Surrogate-model predictions

With ML-predicted HSE06, we obtain for a complex of an interstitial Mn atom and Li occupying one Hf site at nearest-neighbour separation in monoclinic HfO2 a binding energy of the pair in charge state -1 of 2.97 eV.